Estimated by a model fitted to DFT

formula & space group & case & theory & result \\
\hline
Ga1 N1 & - & defect pair of beryllium at an interstitial site and gallium-site yttrium (Be$_{i}$–Y$_{Ga}$) & ML-estimated HSE06 & complex binding energy (energy released on pairing) for (Y$_{Ga}$-Be$_{i}$)$^{+2}$ from Y$_{Ga}^{0}$ + Be$_{i}^{+2}$ 0.37 eV \\
monoclinic ZrO$_{2}$ & No. 14 & defect pair of iron at an interstitial site and zirconium-site strontium (Fe$_{i}$–Sr$_{Zr}$) & estimated HSE06 & complex binding energy (energy released on pairing) for (Sr$_{Zr}$-Fe$_{i}$)$^{-2}$ from Sr$_{Zr}^{-2}$ + Fe$_{i}^{0}$ 0.33 eV \\